formula & space group & case & theory & remark & result \\
\hline
TlSbTeS & P21/m & - & ML-G0W0 with spin-orbit coupling & - & predicted band gap 0.5 eV \\
RbLuSe₂(0001) [R-3m]/HoNiSb(110) [F-43m] heterojunction & - & - & ML-r²SCAN+rVV10 with HSE06 band edges & 4f levels left out & ΔE_v (RbLuSe₂ relative to HoNiSb) 0.1 eV \\
amorphous Si62Ti38 oxynitride with 50% N & - & - & ML-r²SCAN+rVV10 & a learned potential made the glass & E_form -2.1 eV per atom \\
Os(0001) on BaSO₄(001) & - & - & ML-r²SCAN+rVV10 with HSE06 band edges & - & electron barrier height 4.3 eV \\
a-La–Al–B–O (34.8 at.% La, 3.6 at.% Al, 1.6 at.% B and 60 at.% O) & - & - & ML-r²SCAN+rVV10 & a learned potential made the glass & volumetric mass density 6.0 g/cc \\
Sr₄PdSe₃ & P-1, no. 2 & - & ML-r²SCAN+rVV10 & without LO-TO splitting & highest phonon wavenumber at q = 0 (without LO–TO splitting) 167 cm-1 \\
magnesium scandium sulfide thiospinel & - & - & ML-r²SCAN+rVV10 & - & shear modulus 30 GPa \\
Cu2AlGaO4 & P-3m1 & Al on Cu's site & ML-DFT-HSE06 & further charges may be stable & E(+/0) - E_VBM 1.8 eV \\